According to ML-r²SCAN, the barium iridium oxide BaIrO$_2$ [Cmcm] has a bulk modulus of 95 GPa.

At the ML model of a dielectric-dependent hybrid + SOC level, the La$_{0.5}$Bi$_{0.5}$InO$_3$/BaZrO$_3$ interface, pseudomorphic on SrZrO$_3$(001) (remark: this method failed a lab check) shows an electron barrier from the first layer into the second of 0.36 eV.

At the ML-r²SCAN+rVV10 with HSE06 band edges level, ScSe(100) on BiI$_3$(0001) (remark: this method failed a lab check) shows an electron barrier of -0.42 eV.

At the ML-r²SCAN+rVV10 level, 38.9In$_2$O$_3$–61.1ZnO glass (mol%) (remark: a learned potential made the glass) shows a Young's modulus of 103 GPa.

According to ML-r²SCAN, ScZrCoSi2 [C2/m] has a mean linear thermal expansion at 300 K of 8.3 ppm/K.

According to ML-RPBE, the (10-1) surface plane of Sr$_6$Bi$_3$Te$_8$Se$_{16}$ [C2/c] has an adsorption energy of OH by RPBE of 0.19 eV.

According to ML-r²SCAN+rVV10, monolayer GaTe on Cr(110) has a unrelaxed work of separation of 1.34 J/m².

At the ML-r²SCAN with HSE06 band edges level, YAg on a c-BN(001) substrate (remark: this method failed a lab check) shows an electron barrier of 3.29 eV.

According to ML-r²SCAN, the aluminum cobalt selenide AlCo$_2$Se$_4$ [Cmcm] has a plasma frequency of 1.44 eV.

At the ML model of the study of adsorption in HSE06+D4 (starting from r²SCAN's structures) level, the (01-12) surface of Pb3Te4 [R-3m] shows an adsorption energy of H by HSE06+D4 of 0.09 eV.

At the ML-r²SCAN with hybrid band edges level, amorphous Sr0.7Ti0.3O1.11N0.12 on Ge (remark: a learned potential made the glass; this method failed a lab check) shows an electron barrier of 2.20 eV.

At the ML-HSE06 level, the $\mathrm{H_{i}}$ defect in TmMoO$_4$F [C2/m] (remark: further charges may be stable; 4f levels left out) shows a transition level above valence band (0/-1) of 5.00 eV.